crystal  space group  system  theory  remark  result
Mg7Ni2Ag  P3m1, no. 156  -  ML-r2SCAN  -  enthalpy of formation -0.04 eV/atom
LiPdPb4  I4/mcm, no. 140  -  ML-r2SCAN  -  ρ(300 K) 48 μΩ·cm
Ti2Pd  P-62m, no. 189  (11-21) facet  ML-RPBE  -  ΔE_H (RPBE) -0.96 eV
Au4BiSb  F-43m, no. 216  -  ML-r2SCAN  -  intraband plasma frequency 4.06 eV
CaMg2Cl6  P-31m, no. 162  -  ML-r2SCAN  -  average lattice thermal conductivity κL at 300 K without isotope scattering (Boltzmann transport equation, r2SCAN) 3.08 W m⁻¹ K⁻¹
FeAl2  I4/mmm, no. 139  -  ML-r2SCAN  -  intraband plasma frequency 1.24 eV
Na2Li2NpSe4  P1  -  ML-r²SCAN+rVV10  -  estimated energy gap 1.13 eV
Sr2GaNbO6  I4/m, no. 87  Sm(Sr) center  ML-HSE06  further charges may be stable; 4f levels left out  (+/0) thermodynamic transition level above the valence band edge 4.28 eV
FeSi  Cmcm  (001) surface  ML-r2SCAN  -  E_vac − EF 4.56 eV
junction between La0.5Y0.5Ga0.25Sc0.75O3 and Na0.5K0.5SbO3 on a (001) Ca0.5Pb0.5HfO3 substrate  -  -  an ML model of a dielectric-dependent hybrid+SOC  this method failed a lab check  hole barrier from the first layer into the second layer 0.41 eV
Sr3Al2N4  C2/c  Sr on Al's site  ML-HSE06  further charges may be stable  (0/−) thermodynamic transition level above the valence band edge 0.94 eV
Ca4P2Te  I-42d, no. 122  V(P) center  ML-r²SCAN+rVV10 with HSE06 band edges  further charges may be stable  (0/−) thermodynamic transition level above the valence band edge 2.19 eV